Surrogate-model predictions

MoP(10-11) (P-6m2)/Zr<sub>2</sub>Si(211) (I4/mcm) junction; ML-estimated r2SCAN+rVV10; work of separation per unit area: 3.6 J/m^2
Cs<sub>2</sub>S(001) (Pnma)/MgGeP<sub>2</sub>(001) (I-42d) junction; ML-estimated r2SCAN+rVV10; work of separation per unit area: 0.5 J/m^2
MoO<sub>2</sub>(010) (P2<sub>1</sub>/c)/MoC(11-20) (P-6m2) junction; ML-estimated r2SCAN+rVV10; work of separation per unit area: 2.7 J/m^2
Fd-3m LaRu2(111) on P-62m Pd2Si(11-21); ML-estimated r2SCAN+rVV10; work of separation per unit area: 2.9 J/m^2
I41/a ZrGeO4(112) on Ibam Ba2ZnAs2(010); ML-estimated r2SCAN+rVV10; work of separation per unit area: 1.1 J/m^2
La(0001) (P6<sub>3</sub>/mmc)/NbAu<sub>2</sub>(10-10) (P6/mmm) junction; ML-estimated r2SCAN+rVV10; work of separation per unit area: 3.1 J/m^2
VIr<sub>3</sub>(111) (Pm-3m)/Na<sub>2</sub>O(110) (Fm-3m) junction; ML-estimated r2SCAN+rVV10 (remark: this method failed a lab check: work of separation); work of separation per unit area: 1.6 J/m^2
CoGe(001) (C2/m)/Ti<sub>8</sub>C<sub>5</sub>(01-15) (R-3m) junction; ML-estimated r2SCAN+rVV10; work of separation per unit area: 3.6 J/m^2
RhTe(10-11) (P6<sub>3</sub>/mmc)/GaP(110) (F-43m) junction; ML-estimated r2SCAN+rVV10 (remark: this method failed a lab check: work of separation); work of separation per unit area: 1.4 J/m^2
I4/mcm Mo2B(101) on R-3m PdCoO2(01-12); ML-estimated r2SCAN+rVV10; work of separation per unit area: 3.2 J/m^2
RbErO<sub>2</sub>(0001) (R-3m)/CaF<sub>2</sub>(111) (Fm-3m) junction; ML-estimated r2SCAN+rVV10; work of separation per unit area: 0.2 J/m^2
P42/mnm IrO2(110) on R-3m Ti5Al2C3(0001); ML-estimated r2SCAN+rVV10; work of separation per unit area: 5.8 J/m^2
ZrO<sub>2</sub>(110) (Pca2<sub>1</sub>)/Bi<sub>12</sub>GeO<sub>20</sub>(110) (I23) junction; ML-estimated r2SCAN+rVV10; work of separation per unit area: 1.6 J/m^2
Al(111)/VN(110) (rock salt type) interface; ML-estimated r2SCAN+rVV10 (remark: this method has passed no lab check, and failed one on pairs that react); interface separation energy: 2.7 J/m^2
Ir<sub>4</sub>Si<sub>5</sub>(100) (P2<sub>1</sub>/m)/Pb<sub>3</sub>O<sub>4</sub>(110) (Pbam) junction; ML-estimated r2SCAN+rVV10 (remark: this method failed a lab check: work of separation); work of separation per unit area: 2.5 J/m^2
Zr<sub>2</sub>InN(10-10) (P6<sub>3</sub>/mmc)/Ca<sub>3</sub>SnO(110) (Pm-3m) junction; ML-estimated r2SCAN+rVV10 (remark: this method failed a lab check: work of separation); work of separation per unit area: 0.9 J/m^2
TaO<sub>2</sub>(110) (P4<sub>2</sub>/mnm)/ScTe(10-11) (P6<sub>3</sub>/mmc) junction; ML-estimated r2SCAN+rVV10; work of separation per unit area: 1.9 J/m^2
Cr(100) (Im-3m)/KDyS<sub>2</sub>(10-14) (R-3m) junction; ML-estimated r2SCAN+rVV10 (remark: this method failed a lab check: work of separation); work of separation per unit area: 1.5 J/m^2
TaSi<sub>2</sub>(0001) (P6<sub>4</sub>22)/MgCu<sub>2</sub>(111) (Fd-3m) junction; ML-estimated r2SCAN+rVV10; work of separation per unit area: 4.2 J/m^2
Ti<sub>2</sub>O(01-11) (P-3m1)/TaN(10-11) (P-6m2) junction; ML-estimated r2SCAN+rVV10; work of separation per unit area: 3.7 J/m^2
R-3m Pt2Te3(0001) on Pnma Sr3SiO(100); ML-estimated r2SCAN+rVV10 (remark: this method failed a lab check: work of separation); work of separation per unit area: 0.9 J/m^2
MgAu(100) (Pm-3m)/Ba<sub>5</sub>Sb<sub>4</sub>(100) (Cmce) junction; ML-estimated r2SCAN+rVV10 (remark: this method failed a lab check: work of separation); work of separation per unit area: 1.5 J/m^2
Co<sub>2</sub>MnAl(100) (Fm-3m)/SmRh(100) (Pm-3m) junction; ML-estimated r2SCAN+rVV10; work of separation per unit area: 4.3 J/m^2
Fm-3m PrH2(110) on F-43m AgI(110); ML-estimated r2SCAN+rVV10 (remark: this method failed a lab check: work of separation); work of separation per unit area: 1 J/m^2
SrTl(110) (Pm-3m)/HfB<sub>2</sub>(10-11) (P6/mmm) junction; ML-estimated r2SCAN+rVV10; work of separation per unit area: 2 J/m^2
Pt<sub>2</sub>B(0001) (P6<sub>3</sub>/mmc)/TaO<sub>2</sub>(100) (P4<sub>2</sub>/mnm) junction; ML-estimated r2SCAN+rVV10; work of separation per unit area: 1.5 J/m^2
ThN(100) (Fm-3m)/Na(111) (Im-3m) junction; ML-estimated r2SCAN+rVV10; work of separation per unit area: 0.5 J/m^2
Sr<sub>3</sub>SnO(100) (Pm-3m)/PtAs<sub>2</sub>(100) (Pa-3) junction; ML-estimated r2SCAN+rVV10 (remark: this method failed a lab check: work of separation); work of separation per unit area: 1.8 J/m^2
NdCd(100) (Pm-3m)/GeS(100) (Pnma) junction; ML-estimated r2SCAN+rVV10 (remark: this method failed a lab check: work of separation); work of separation per unit area: 2.4 J/m^2
Sn(101) (I4<sub>1</sub>/amd)/V<sub>2</sub>O<sub>5</sub>(001) (P2<sub>1</sub>/m) junction; ML-estimated r2SCAN+rVV10 (remark: this method failed a lab check: work of separation); work of separation per unit area: 0.8 J/m^2
CuTe(001) (Pmmn)/Sr<sub>2</sub>TiO<sub>4</sub>(001) (I4/mmm) junction; ML-estimated r2SCAN+rVV10 (remark: this method failed a lab check: work of separation); work of separation per unit area: 0.3 J/m^2
Fm-3m TiN(100) on F-43m TbNiSb(100); ML-estimated r2SCAN+rVV10 (remark: this method failed a lab check: work of separation); work of separation per unit area: 1.6 J/m^2